amorphous Al0.5Er0.5O1.09N0.27 on GaAs was studied in ML-r2SCAN with hybrid band edges (remark: a learned potential made the glass; this method failed a lab check; 4f levels left out), where its conduction band discontinuity (insulator relative to the semiconductor) equals 1.8 eV.
amorphous Ta0.6Al0.4O2.1 on monolayer WSe2 was studied in ML-r2SCAN with hybrid band edges (remark: a learned potential made the glass; this method failed a lab check), where its conduction band discontinuity (insulator relative to the semiconductor) equals 0.6 eV.
Within ML-r2SCAN with hybrid band edges, amorphous Nd0.7Ta0.3O1.8 on Si3Ge (remark: a learned potential made the glass; this method failed a lab check; 4f levels left out) is found to have a conduction band discontinuity (insulator relative to the semiconductor) of 1.9 eV.
Within ML-r2SCAN with hybrid band edges, a 4H-SiC channel with an a-Be0.8Si0.2O1.2 dielectric (remark: a learned potential made the glass; this method failed a lab check) is found to have a conduction band discontinuity (insulator relative to the semiconductor) of 2.2 eV.
Within ML-r2SCAN with hybrid band edges, a 4H-SiC channel with an a-Ga0.6Sc0.4O1.29N0.14 dielectric (remark: a learned potential made the glass; this method failed a lab check) is found to have a conduction band discontinuity (insulator relative to the semiconductor) of -0.2 eV.
a Ge channel with an a-Ga0.6Al0.4O1.5 dielectric was studied in ML-r2SCAN with hybrid band edges (remark: a learned potential made the glass; this method failed a lab check), where its conduction band discontinuity (insulator relative to the semiconductor) equals 1.0 eV.
Within ML-r2SCAN with hybrid band edges, a GaN channel with an a-Si0.8Ta0.2O1.28N0.55 dielectric (remark: a learned potential made the glass; this method failed a lab check) is found to have a conduction band discontinuity (insulator relative to the semiconductor) of 2.2 eV.
Within ML-r2SCAN with hybrid band edges, after melting in r2SCAN, a GaAs channel with an a-Y2O3 dielectric (remark: this method failed a lab check) is found to have a conduction band discontinuity (insulator relative to the semiconductor) of 1.7 eV.
a 4H-SiC channel with an a-Si0.5Lu0.5O1.5N0.17 dielectric was studied in ML-r2SCAN with hybrid band edges (remark: a learned potential made the glass; this method failed a lab check), where its conduction band discontinuity (insulator relative to the semiconductor) equals 1.5 eV.
a MoSe2 monolayer channel with an a-Ba2Ta2O7 dielectric was studied in ML-r2SCAN with hybrid band edges (remark: a learned potential made the glass; this method failed a lab check), where its conduction band discontinuity (insulator relative to the semiconductor) equals 2.8 eV.
amorphous Al0.8Si0.2O1.37N0.15 on InGaAs2 was studied in ML-r2SCAN with hybrid band edges (remark: a learned potential made the glass; this method failed a lab check), where its conduction band discontinuity (insulator relative to the semiconductor) equals 3.3 eV.
Within ML-r2SCAN with hybrid band edges, a WSe2 monolayer channel with an a-Hf2Y2O7 dielectric (remark: a learned potential made the glass; this method failed a lab check) is found to have a conduction band discontinuity (insulator relative to the semiconductor) of 2.3 eV.
a 4H-SiC channel with an a-Al0.7B0.3O0.91N0.39 dielectric was studied in ML-r2SCAN with hybrid band edges (remark: a learned potential made the glass; this method failed a lab check), where its conduction band discontinuity (insulator relative to the semiconductor) equals 1.3 eV.
Within ML-r2SCAN with hybrid band edges, a GaN channel with an a-Pr0.5Hf0.5O1.07N0.46 dielectric (remark: a learned potential made the glass; this method failed a lab check; 4f levels left out) is found to have a conduction band discontinuity (insulator relative to the semiconductor) of 1.2 eV.
Within ML-r2SCAN with hybrid band edges, a Ge7Sn channel with an a-HfO2 dielectric (remark: a learned potential made the glass; this method failed a lab check) is found to have a conduction band discontinuity (insulator relative to the semiconductor) of 3.1 eV.
a Ge channel with an a-Ti0.6Be0.4O1.37N0.15 dielectric was studied in ML-r2SCAN with hybrid band edges (remark: a learned potential made the glass; this method failed a lab check), where its conduction band discontinuity (insulator relative to the semiconductor) equals 1.2 eV.
a Si channel with an a-Hf0.8Y0.2O1.38N0.35 dielectric was studied in ML-r2SCAN with hybrid band edges (remark: a learned potential made the glass; this method failed a lab check), where its conduction band discontinuity (insulator relative to the semiconductor) equals 1.3 eV.
a GaAs channel with an a-Sc0.8Ta0.2O1.7 dielectric was studied in ML-r2SCAN with hybrid band edges (remark: a learned potential made the glass; this method failed a lab check), where its conduction band discontinuity (insulator relative to the semiconductor) equals 1.8 eV.
Within ML-r2SCAN with hybrid band edges, a GaN channel with an a-La0.6Y0.4O1.5 dielectric (remark: a learned potential made the glass; this method failed a lab check) is found to have a conduction band discontinuity (insulator relative to the semiconductor) of 1.6 eV.
a GaN channel with an a-Si0.6Ga0.4O1.54N0.17 dielectric was studied in ML-r2SCAN with hybrid band edges (remark: a learned potential made the glass; this method failed a lab check), where its conduction band discontinuity (insulator relative to the semiconductor) equals 2.3 eV.
Within ML-r2SCAN with hybrid band edges, an InAs channel with an a-AlNO4 dielectric (remark: a learned potential made the glass; this method failed a lab check) is found to have a conduction band discontinuity (insulator relative to the semiconductor) of 3.8 eV.
Within ML-r2SCAN with hybrid band edges, amorphous Zr0.6Si0.4O2 on InP (remark: a learned potential made the glass; this method failed a lab check) is found to have a conduction band discontinuity (insulator relative to the semiconductor) of 2.8 eV.
amorphous Y2Te3 on Ga2AsP was studied in ML-r2SCAN with hybrid band edges (remark: a learned potential made the glass; this method failed a lab check), where its conduction band discontinuity (insulator relative to the semiconductor) equals 0.9 eV.
Within ML-r2SCAN with hybrid band edges, a Ge channel with an a-ZrO1.45N0.36 dielectric (remark: a learned potential made the glass; this method failed a lab check) is found to have a conduction band discontinuity (insulator relative to the semiconductor) of 1.6 eV.
amorphous AlHoO3 on 4H-SiC was studied in ML-r2SCAN with hybrid band edges (remark: a learned potential made the glass; this method failed a lab check; 4f levels left out), where its conduction band discontinuity (insulator relative to the semiconductor) equals 0.7 eV.
a GaN channel with an a-Lu0.7Ac0.3O1.5 dielectric was studied in ML-r2SCAN with hybrid band edges (remark: a learned potential made the glass; this method failed a lab check), where its conduction band discontinuity (insulator relative to the semiconductor) equals 1.3 eV.
a 4H-SiC channel with an a-Mg0.6Al0.4O1.2 dielectric was studied in ML-r2SCAN with hybrid band edges (remark: a learned potential made the glass; this method failed a lab check), where its conduction band discontinuity (insulator relative to the semiconductor) equals 0.4 eV.
amorphous Ta0.6Y0.4O2.1 on monolayer WS2 was studied in ML-r2SCAN with hybrid band edges (remark: a learned potential made the glass; this method failed a lab check), where its conduction band discontinuity (insulator relative to the semiconductor) equals 1.5 eV.
Within ML-r2SCAN with hybrid band edges, a GaAs channel with an a-Sn0.8Ga0.2O1.9 dielectric (remark: a learned potential made the glass; this method failed a lab check) is found to have a conduction band discontinuity (insulator relative to the semiconductor) of -1.1 eV.
Within ML-r2SCAN with hybrid band edges, a 4H-SiC channel with an a-DyO0.91N0.39 dielectric (remark: a learned potential made the glass; this method failed a lab check; 4f levels left out) is found to have a conduction band discontinuity (insulator relative to the semiconductor) of -0.4 eV.
an InP channel with an a-Ta0.7Ga0.3O2.2 dielectric was studied in ML-r2SCAN with hybrid band edges (remark: a learned potential made the glass; this method failed a lab check), where its conduction band discontinuity (insulator relative to the semiconductor) equals 2.0 eV.
a Si channel with an a-Sc0.8Ta0.2O1.7 dielectric was studied in ML-r2SCAN with hybrid band edges (remark: a learned potential made the glass; this method failed a lab check), where its conduction band discontinuity (insulator relative to the semiconductor) equals 1.3 eV.